The numbers that follow are not calculations or measurements: all are machine-learned estimates of what the specified method would give. Some random noise has been added.

The estimated r2SCAN functional places the work of separation (relaxed, with the impurity staying on whichever surface gives the lower energy) for Pt(111) bonded to IrO2(110) with 13.8 atoms/nm² of Al in between (remark: not checked against measurements) at 3.1 J m-2.
[estimated r²SCAN+rVV10] The relaxed film-substrate work of separation for an overlayer of CoAl(110) on B-terminated ScB2(0001) with F at 0.56 monolayer coverage at the buried interface (remark: this method has passed no lab check, and failed one on pairs that react) is about 0.3 J m-2.
The entry for an interface holding 6.8 atoms of O per square nanometre between Ni(111) and Hf-terminated SrHfO3(101) (remark: not checked against measurements) records the estimated r2SCAN relaxed work of separation (impurity left on the energetically preferred surface) as about 0.92 J m-2.
Q: What is the estimated r²SCAN+rVV10 relaxed work of separation (cost per unit area of detaching the film, with the impurity on the more favourable face) for the Cr(110)/TiSi-terminated Ti5Si3(10-11) interface after the addition of a sheet density of 1.4e15 N atoms per cm² (remark: this method has passed no lab check, and failed one on pairs that react)? A: 2.8 J m-2.
Based on estimated r2SCAN, the interfacial work of separation for a layer of Bi(0001) on a substrate of HfSi2(111) with F at 14.0 atoms per nm² sandwiched between them (remark: not checked against measurements) is estimated at 0.3 J m-2.
If you need the work of separation for the Zn(0001)/V-terminated V3Si(111) junction incorporating 5.3e14 atoms/cm² of O (remark: this method has passed no lab check, and failed one on pairs that react), estimated r²SCAN+rVV10 gives 1.5 J m-2.
Density functional theory with estimated r2SCAN puts the interfacial work of separation (both surfaces relaxed, impurity retained by the one that binds it more strongly) for the interface between Cu(111) and NiGe(210) containing Cl at 2/3 monolayer coverage (remark: not checked against measurements) at 0.8 J m-2.
For the work of separation of the Sn(100)/SrO(110) boundary decorated with S at a dose of 1.1e15 cm^-2 (remark: not checked against measurements), estimated r2SCAN yields about 0.84 J m-2.
Estimated r²SCAN+rVV10 | a layer of Pd(001) on a substrate of MgO(110) with a sheet density of 1.1e15 Al atoms per cm² sandwiched between them (remark: this method failed a lab check: a work of adhesion's change between two substrates) | relaxed work of separation (impurity left on the energetically preferred surface) | 1.98 J m-2
